compound; space group; system; theory; result
intermetallic MgMnFe4 (100); #216; -; ML-r²SCAN; work function Φ 3.8 eV
hexagonal MoS2(0001) covered by cubic CdTe(110); -; -; ML-r2SCAN+rVV10 with HSE06 band edges; valence band step from MoS2 to CdTe 0.2 eV
MgInPS (0001); #160; -; ML-r²SCAN; γ_surf 0.9 J m-2
CsAg2SbO4; #121; neutral O-site vacancy (VO), O-rich; ML-r²SCAN; energy of formation 1.9 eV